# Learned estimates of DFT results for possibly hypothetical materials (not first-principles results)

ML-r2SCAN+D4 gives Bi$_{3}$GaO$_{11}$V$_{2}$ [P$\bar{1}$] (temperature: 300) an isotropic average of the lattice thermal conductivity tensor at room temperature without isotopic disorder (phonon Boltzmann equation, r2SCAN meta-GGA) of 1.2 W m⁻¹ K⁻¹.
ML-r²SCAN predicts that ThO$_{2}$ (thorium dioxide) [I$\bar{4}$2d] (temperature: 300) has an isotropic average of the lattice thermal conductivity tensor at room temperature without isotopic disorder (phonon Boltzmann equation, r2SCAN meta-GGA) of 10 W m⁻¹ K⁻¹.
ML-r2SCAN+rVV10 predicts that Be$_{4}$CdSeTe$_{4}$ [Imm2] (calculated at 300 K) has an isotopically pure lattice thermal conductivity of 14 W m⁻¹ K⁻¹.
ML-r2SCAN+rVV10 predicts that AgMg2AlTe4 [I-42m] (at 300 K) has an isotopically pure lattice thermal conductivity of 2.8 W m⁻¹ K⁻¹.
ML-r2SCAN+rVV10 gives CuNaO [Pnma] (calculated at 300 K) an isotopically pure lattice thermal conductivity of 5 W m⁻¹ K⁻¹.
ML-r²SCAN gives Cl$_{6}$OS$_{8}$Ti$_{4}$ [C2/c] (calculated at 300 K) an isotopically pure lattice thermal conductivity of 1.5 W m⁻¹ K⁻¹.
ML-r2SCAN+rVV10 predicts that F$_{2}$Ga$_{2}$MgSe$_{2}$ [R$\bar{3}$m] (temperature: 300) has an isotropic average of the lattice thermal conductivity tensor at room temperature without isotopic disorder (phonon Boltzmann equation, r2SCAN meta-GGA) of 10 W m⁻¹ K⁻¹.
ML-r2SCAN+rVV10 predicts that In$_{2}$P$_{4}$Zn [I$\bar{4}$2d] has an isotropic average of the lattice thermal conductivity tensor at room temperature without isotopic disorder (phonon Boltzmann equation, r2SCAN meta-GGA) of 10 W m⁻¹ K⁻¹.
ML-r²SCAN predicts that PbTiO4 [I41/a] (at 300 K) has an isotopically pure lattice thermal conductivity of 4 W m⁻¹ K⁻¹.
ML-r²SCAN gives In$_{3}$Os [P4$_{2}$/mnm] an isotropic average of the lattice thermal conductivity tensor at room temperature without isotopic disorder (phonon Boltzmann equation, r2SCAN meta-GGA) of 5 W m⁻¹ K⁻¹.
ML-r²SCAN predicts that SrPbPt2O6 [P21/m] (at 300 K) has an isotopically pure lattice thermal conductivity of 7 W m⁻¹ K⁻¹.
ML-r2SCAN+rVV10 gives InKSb$_{2}$ [P4$_{2}$/mnm] (calculated at 300 K) an isotopically pure lattice thermal conductivity of 1.4 W m⁻¹ K⁻¹.